a-Al–Si–Hf–O (26.4 at.% Al, 10.2 at.% Si, 1.1 at.% Hf and 62.3 at.% O) | ML-r2SCAN+rVV10 (remark: a learned potential made the glass) | dens. 3.1 g/cm3
LiKSnSe3 (P-1) | ML-r2SCAN+rVV10 | hole effective mass m_p* 1.6 m_e
Ti (0001)/LaN (100) interface, coincidence cell 2 | ML-r2SCAN+rVV10 (remark: this method failed a lab check) | interfacial work of separation 2.6 J m⁻²
CaHf2V18Rh3 (P4/m) | ML-r2SCAN | ρ(300 K) 71 μΩ-cm
P-3m1 La2O3(01-11) on C2/c ZrMo2O8(20-1) | ML-r2SCAN+rVV10 with HSE06 band edges | valence band offset E_v(La₂O₃) − E_v(ZrMo₂O₈) 1.2 eV
PbTe (100)/ZnCr₂O₄ (100) | ML-r2SCAN+rVV10 with HSE06 band edges | valence band offset E_v(PbTe) − E_v(ZnCr₂O₄) 2.1 eV
Rh host with K solute at T = 550 K | ML-r2SCAN | free energy of grain boundary segregation -1.7 eV
Li₂Rh₂US₆ (P2₁) | ML-r2SCAN | predicted VBM–CBM gap 0.4 eV
Cu₃Au (111) coating on C-ended WC (0001) | ML-r2SCAN+rVV10 (remark: this method failed a lab check) | interfacial work of separation 3.8 J m⁻²
In0.1875Al0.8125As0.5P0.5/GaP0.6875Sb0.3125 on GaAs(110) | ML-HSE06 + SOC (remark: this method failed a lab check) | conduction band offset E_c(GaP₀.₆₈₇₅Sb₀.₃₁₂₅) − E_c(In₀.₁₈₇₅Al₀.₈₁₂₅As₀.₅P₀.₅) 0.3 eV
K₃BAs₂ (C2/c), Fe(K) | ML-r2SCAN+rVV10 with HSE06 band edges (remark: further charges may be stable) | E(0/1+) - E_VBM 0.7 eV
Rb2NaVO4 (Cmc21) | ML-r2SCAN (remark: without LO-TO splitting) | highest Γ-point phonon frequency 868 cm-1
body-centered cubic W, Pt as a dilute alloying solute | ML-r2SCAN | enthalpy of solution from the pure element 0.9 eV
(0001) Zr₂Mg₃Ga surface (P6₃/mmc) | ML-r2SCAN | ΔE_H* (r2SCAN) -0.9 eV
SmSbO4 (P21/c), (11-1) surface | ML-r2SCAN+rVV10 (remark: 4f levels left out) | VBM depth below vacuum 6.9 eV
TaAl2Si2 (I4/mmm), Al migration by the vacancy mechanism, path: the easiest | ML-r2SCAN+rVV10 on a learned potential's paths | migration barrier 0.8 eV
HgSiF₆ (Fm3̄m) | ML-r2SCAN | bulk modulus 78 GPa
(112̄) Ta₆O₁₃ surface (C2/m) | ML-r2SCAN | surface energy γ 1.1 J m⁻²
fcc Pt, Te as a dilute alloying solute | ML-r2SCAN | enthalpy of solution from the pure element 0.6 eV
a-GaSiAsTe (atomic ratio Ga:Si:As:Te = 58:8:12:22) | ML-r2SCAN+D3 (remark: a learned potential made the glass) | ΔE_f -0.2 eV/atom
amorphous Zr78Al12Co10 | ML-r2SCAN (remark: a learned potential made the glass; the modulus is about 15% above a fully relaxed glass's) | Young's modulus (Y) 76 GPa
NiGe (001)/Ar (111) Schottky contact | ML-r2SCAN+rVV10 with HSE06 band edges (remark: this method failed a lab check) | n-SBH 3.8 eV
Ag (Fm3̄m), Sn as a dilute alloying solute | ML-r2SCAN | enthalpy of solution from the pure element 0.0 eV
La₃CrAg₁₀Ir₂ (I4/mmm), Ag vacancy (V(Ag)) diffusion, path: the easiest | ML-r2SCAN on a learned potential's paths | migration barrier 0.5 eV